Throughout this document, values are a machine-learned model's estimates of what the named functional would produce, not calculations or measurements. Some random noise has been added.

Property: best-site segregation energy (interface minus semiconductor interior); system: an interface between TiNi2Ga and Si(001) containing an extra Ni atom between lattice sites (remark: an idealized interface); ML-estimated r2SCAN value: about -1.7 eV.
Note on a single Zn interstitial at the plane of contact between Ni3Sb and Si(111) (remark: an idealized interface): segregation energy (negative when the best interface site is more stable than a site inside the semiconductor) with ML-estimated r2SCAN is -1.96 eV.
For reference, the ML-estimated HSE06 neutral-pair binding energy (positive when the pair is more stable than its separate neutral parts) for the first-neighbour pair formed by Co at a site normally held by Si and a single B atom replacing Si in SiGe, ordered as zinc blende (the real alloy is random) is 0.16 eV.
The ML-estimated HSE06 value of the neutral-pair binding energy for GaN with one P atom in place of a host N atom sitting right next to Sb occupying one Ga site is 0.8 eV.
ML-estimated r2SCAN puts the work of separation (relaxed, with the impurity staying on whichever surface gives the lower energy) for B-ended ZrB2(0001) (aluminium diboride structure) coated with Sb(0001), with 4.8 O atoms per square nanometre at the boundary (remark: not checked against measurements) at 0.4 J/m2.
We consider an interface holding Cl at an areal density of 11.2 nm^-2 between Pt(001) and rutile-type RuO2(110) (remark: not checked against measurements), for which the ML-estimated r2SCAN relaxed separation work is 0.8 J/m2.
